Calculated results with some random noise added

baddeleyite (ZrO2), Sc_Zr–N_O complex; approximate HSE06 (remark: the host may rearrange around N_O–Sc_Zr(+3)); E_bind (energy cost of separating the pair) for N_O^{+4} + Sc_Zr^{-1} → (N_O–Sc_Zr)^{+3}: 0.69 eV
ferroelectric orthorhombic HfO2, W_Hf center; approximate HSE06 (remark: some electrons of W_Hf(-4) may be the host's own; some electrons of W_Hf(-6) may be the host's own; W_Hf(-6) may not be converged; the host may rearrange around W_Hf(-6)); trap level Et − Ev (−6/−4): 5.8 eV
wurtzite ZnO [P63mc], Cu on Zn's site next to Ga on Zn's site; approximate HSE06; E_bind (energy cost of separating the pair) for Cu_Zn^{0} + Ga_Zn^{+1} + e⁻ → (Cu_Zn–Ga_Zn)^{0}: 0.06 eV
BN [F-43m], C on N's site next to Si on B's site; approximate HSE06; E_bind (energy cost of separating the pair) for neutral pair from neutral constituents: 5.68 eV
theta-Al2O3, V_O–Si_Al complex; approximate HSE06 (remark: Si_Al–v_O(+3) has rearranged away from the named sites); E_bind (energy cost of separating the pair) for Si_Al^{+1} + V_O^{+2} → (Si_Al–V_O)^{+3}: -0.89 eV
cubic diamond (C), N_C–B_C complex; approximate HSE06; E_bind (energy cost of separating the pair) for neutral pair from neutral constituents: 6.13 eV